Surrogate-model predictions

Compound & Theory & Work of separation [J/m²] \\
\hline
VNi$_{3}$(101)/Ir(111) interface & surrogate r²SCAN+rVV10 & 5.56 \\
NbSb$_{2}$(10-1)/Nb$_{3}$Ge(100) interface & surrogate r²SCAN+rVV10 & 2.57 \\